Estimates, from a fitted model

# ML-estimated band gap [eV]; ML-estimated shear modulus [GPa]; ML-estimated thermal conductivity κ [W/(m K)]
Ba2 O5 Sr3 | 4.89 47.6 2.65
Tb3Si2S8Cl | 2.93 27.9 1.11
MoO1.61Se0.39 | 1.38 69 15.3
CsSn0.92Ge0.08Br3 | 1.80 8.4 0.484
Ce0.86Sc0.14O1.9 | 3.19 80 7.7
Cs2Sb0.4Bi0.6AgBr6 [#225] | 2.14 8.9 0.337
AgGa0.79In0.21Se2 | 1.66 16.5 0.65
B1 Ba2 O6 P1 | 6.07 36.5 2.55
Ba2Si2PtS6O | 2.42 18.7 1.17
Cu2GeS2.87Se0.13 | 1.58 31.0 1.62
Lu2Mg5Co0.45Ni2.55O11 | 3.20 89 4.16
YYbSe3 | 1.50 27.3 1.27
Ga2 Ni1 Se4 | 1.17 20.7 3.68
Eu2 H3 O1 Rb1 | 1.53 19.9 2.11
Ca0.97Ba0.03Li4B2O6 | 6.83 40.8 2.87
TbMn1.92Cu0.08O5 | 1.28 79 2.56
Ga2 Ge1 K2 S6 | 3.21 13.3 1.26
Na0.97Li0.03Br | 6.95 11.5 1.94
Hg0.4Cd0.6S | 1.62 17.3 1.85
Sn0.58Ca0.42S | 1.61 27.1 1.28
CeZn3As3 | 0.33 37.0 2.46
Cu1 Ga1 Se1 Tl1 | 0.70 19.7 9.5
Zn0.94In0.06S | 3.43 31.1 7.8
Lu1.5Sm1.5BrO4 | 5.05 44.4 2.79
Cr1 Cu3 Li1 Te4 | 0.66 15.1 1.60
Cs2RbInBr6 | 3.56 6.5 0.426
Ag1 In3 Rb2 Se6 | 1.71 11.9 0.59
CsSb0.94Bi0.06Te2 | 0.42 10.5 0.465
Hg0.8Ni0.2F2 | 3.75 19.0 1.04
Cu1 I4 Sc1 | 2.39 9.9 0.84
Li2ZrTe0.95Ti0.05O6 | 3.89 87 4.13
Cr2 Fe3 Hg1 S13 Si3 | 1.33 29.4 1.25